Compound & Theory & Remark & Threshold voltage shift ΔV_th [V] \\
\hline
amorphous SiO2/HfO2 with an oxide layer of 75% Al and 25% Po & ML-r²SCAN & a learned potential made the glass; this method failed a lab check; the HfO2 is largely crystalline & -0.40 \\
amorphous SiO2/HfO2 gate stack with 75% Bi–25% Ce oxide dipole layer & ML-r²SCAN & a learned potential made the glass; this method failed a lab check; the HfO2 is largely crystalline & -0.64 \\
amorphous SiO2/HfO2 with an oxide layer of 75% Nb and 25% Ge & ML-r²SCAN & a learned potential made the glass; this method failed a lab check; the HfO2 is largely crystalline & -0.19 \\
amorphous SiO2/HfO2 gate stack with 75% Zr–25% Ag oxide dipole layer & ML-r²SCAN & a learned potential made the glass; this method failed a lab check; the HfO2 is largely crystalline & -0.42 \\
amorphous SiO2/HfO2 gate stack with 50% Gd–50% Nb oxide dipole layer & ML-r²SCAN & a learned potential made the glass; this method failed a lab check; the HfO2 is largely crystalline & -0.21 \\
amorphous SiO2/HfO2 gate stack with 75% V–25% Ce oxide dipole layer & ML-r²SCAN & a learned potential made the glass; this method failed a lab check; the HfO2 is largely crystalline & -0.36 \\
amorphous SiO2/HfO2 gate stack with 75% Ti–25% Sc oxide dipole layer & ML-r²SCAN & a learned potential made the glass; this method failed a lab check; the HfO2 is largely crystalline & -0.07 \\
amorphous SiO2/HfO2 gate stack with 75% Pa–25% Mo oxide dipole layer & ML-r²SCAN & a learned potential made the glass; this method failed a lab check; the HfO2 is largely crystalline & -0.26 \\
amorphous SiO2/HfO2 gate stack with 75% Li–25% La oxide dipole layer & ML-r²SCAN & a learned potential made the glass; this method failed a lab check; the HfO2 is largely crystalline & -0.84 \\
amorphous SiO2/HfO2 gate stack with 75% Li–25% Eu oxide dipole layer & ML-r²SCAN & a learned potential made the glass; this method failed a lab check; the HfO2 is largely crystalline & -0.77 \\
amorphous SiO2/HfO2 gate stack with 75% Ga–25% Po oxide dipole layer & ML-r²SCAN & a learned potential made the glass; this method failed a lab check; the HfO2 is largely crystalline & -0.29 \\
amorphous SiO2/HfO2 gate stack with 50% Ag–50% Ta oxide dipole layer & ML-r²SCAN & a learned potential made the glass; this method failed a lab check; the HfO2 is largely crystalline & -0.67 \\
amorphous SiO2/HfO2 gate stack with 75% Sc–25% Ba oxide dipole layer & ML-r²SCAN & a learned potential made the glass; this method failed a lab check; the HfO2 is largely crystalline & -0.56 \\
amorphous SiO2/HfO2 with an oxide layer of 75% Pm and 25% Ba & ML-r²SCAN & a learned potential made the glass; this method failed a lab check; the HfO2 is largely crystalline & -0.83 \\
amorphous SiO2/HfO2 gate stack with 50% In–50% Ti oxide dipole layer & ML-r²SCAN & a learned potential made the glass; this method failed a lab check; the HfO2 is largely crystalline & -0.09 \\
amorphous SiO2/HfO2 gate stack with 75% Lu–25% P oxide dipole layer & ML-r²SCAN & a learned potential made the glass; this method failed a lab check; the HfO2 is largely crystalline & -0.25 \\